Machine-learning estimates for possibly hypothetical materials (not first-principles results).

When PtPd$_3$CoLa$_3$ [Cmmm] is calculated with ML-r2SCAN meta-GGA, the max. plasma freq. is 2.6 eV.
We ran ML-r2SCAN meta-GGA on Au2Cu3In2 [C2/m] and found that its max. plasma freq. is 7.8 eV.
When Ru$_4$Sc$_5$Ge [P4/mmm] is calculated with ML-r2SCAN meta-GGA, the max. plasma freq. is 6.0 eV.
We ran ML-r2SCAN meta-GGA on Zr4RuSb8 [Pmc21] and found that its max. plasma freq. is 3.0 eV.
When ReCr$_4$ErSi$_4$ [P4/nmm] is calculated with ML-r2SCAN meta-GGA, the max. plasma freq. is 2.1 eV.
When Rh$_2$ZrSc$_4$ [R-3m] is calculated with ML-r2SCAN meta-GGA, the max. plasma freq. is 2.9 eV.
When Ag$_3$FeBa$_4$ [Pmm2] is calculated with ML-r2SCAN meta-GGA, the max. plasma freq. is 2.6 eV.
We ran ML-r2SCAN meta-GGA on CeRu2B2 [Fddd] and found that its max. plasma freq. is 2.4 eV.
When Zn2In3Ni7RuPt [P-6m2] is calculated with ML-r2SCAN meta-GGA, the max. plasma freq. is 3.7 eV.
We ran ML-r2SCAN meta-GGA on Mo$_6$CuHf [Amm2] and found that its max. plasma freq. is 5.1 eV.
We ran ML-r2SCAN meta-GGA on Ga$_5$CrZr [P4/mmm] and found that its max. plasma freq. is 5.0 eV.
When Cu$_3$Cd$_2$Ge$_2$ [C2/m] is calculated with ML-r2SCAN meta-GGA, the max. plasma freq. is 6.5 eV.
When Y$_3$P$_2$Ga$_2$ [Cmmm] is calculated with ML-r2SCAN meta-GGA, the max. plasma freq. is 4.1 eV.
When Pt$_3$Ca$_8$Na$_3$O$_{15}$ [R-3] is calculated with ML-r2SCAN meta-GGA, the max. plasma freq. is 0.8 eV.
When AgCaN [C2/m] is calculated with ML-r2SCAN+rVV10, the max. plasma freq. is 3.6 eV.
When Zr$_4$Sc$_{15}$Y [P4/mmm] is calculated with ML-r2SCAN meta-GGA, the max. plasma freq. is 2.2 eV.
When Zr$_3$SiRu$_2$ [Pmc2$_1$] is calculated with ML-r2SCAN meta-GGA, the max. plasma freq. is 2.7 eV.
When MoCa$_4$C$_4$ [I4/m] is calculated with ML-r2SCAN meta-GGA, the max. plasma freq. is 2.4 eV.
When Ga$_4$ZnY$_3$La$_2$ [P-4m2] is calculated with ML-r2SCAN meta-GGA, the max. plasma freq. is 2.6 eV.
When GaRh$_2$Ca$_8$ [Cm] is calculated with ML-r2SCAN meta-GGA, the max. plasma freq. is 2.4 eV.
We ran ML-r2SCAN meta-GGA on ZrHf$_7$B$_8$N$_3$ [P3m1] and found that its max. plasma freq. is 4.1 eV.
We ran ML-r2SCAN meta-GGA on RuFe$_5$Ti$_6$ [Cmmm] and found that its max. plasma freq. is 3.5 eV.
When Ti4CN3 [R-3m] is calculated with ML-r2SCAN meta-GGA, the max. plasma freq. is 6.4 eV.
When Ga$_3$LaSr [Cmcm] is calculated with ML-r2SCAN+rVV10, the max. plasma freq. is 3.0 eV.
We ran ML-r2SCAN meta-GGA on Ag$_5$Cu$_{10}$Ga$_{12}$Mg$_3$ [P2/c] and found that its max. plasma freq. is 6.3 eV.
When SmO$_6$ [P4/nbm] is calculated with ML-r2SCAN meta-GGA, the max. plasma freq. is 1.5 eV.
We ran ML-r2SCAN meta-GGA on Mo$_4$Zr [R-3m] and found that its max. plasma freq. is 6.4 eV.
We ran ML-r2SCAN meta-GGA on WAs$_4$ [C2/c] and found that its max. plasma freq. is 1.8 eV.
We ran ML-r2SCAN meta-GGA on CoMn$_2$La$_3$ [P4/mmm] and found that its max. plasma freq. is 3.2 eV.
We ran ML-r2SCAN meta-GGA on Sc$_6$TaSr [P4/mmm] and found that its max. plasma freq. is 2.1 eV.
When Zn$_5$FeHf$_6$ [Immm] is calculated with ML-r2SCAN meta-GGA, the max. plasma freq. is 2.5 eV.
We ran ML-r2SCAN meta-GGA on Pt$_2$Mn [Immm] and found that its max. plasma freq. is 4.9 eV.